{"compound": "Tl₃CsSb₃AsSe₈", "space_group": "No. 2", "method": "ML-r2SCAN+rVV10", "average electron effective mass [m₀]": 0.80}
{"compound": "C₁₁H₁₀Al₂O₂Nb₂", "space_group": "No. 2", "method": "ML-r2SCAN+rVV10", "average electron effective mass [m₀]": 6.7}
{"compound": "TaKSi₃O₉", "space_group": "No. 188", "method": "ML-r2SCAN meta-GGA", "average electron effective mass [m₀]": 3.1}
{"compound": "Ba2SrAs2", "space_group": "P21/c", "method": "ML-r2SCAN+rVV10", "average electron effective mass [m₀]": 0.78}
{"compound": "H16C17SNCl2", "space_group": "P6322", "method": "ML-r2SCAN+rVV10", "average electron effective mass [m₀]": 4.8}
{"compound": "MgBi₂AsO₆", "space_group": "No. 14", "method": "ML-r2SCAN+U", "average electron effective mass [m₀]": 1.30}
{"compound": "B₂₂Li₂₆N₄O₄", "space_group": "No. 2", "method": "ML-r2SCAN+rVV10", "average electron effective mass [m₀]": 1.06}
{"compound": "Na2CaNpTe4", "space_group": "P2/m", "method": "ML-r2SCAN+rVV10", "average electron effective mass [m₀]": 6.5}
{"compound": "Ba6Y2Bi4O15", "space_group": "C2", "method": "ML-r2SCAN meta-GGA", "average electron effective mass [m₀]": 0.86}
{"compound": "La3Ca2Sb3O14", "space_group": "R-3m", "method": "ML-r2SCAN meta-GGA", "average electron effective mass [m₀]": 0.46}
{"compound": "YWN3", "space_group": "Pmc21", "method": "ML-r2SCAN meta-GGA", "average electron effective mass [m₀]": 0.82}
{"compound": "C₁₀H₉ClN₄OS", "space_group": "No. 2", "method": "ML-r2SCAN+rVV10", "average electron effective mass [m₀]": 6.4}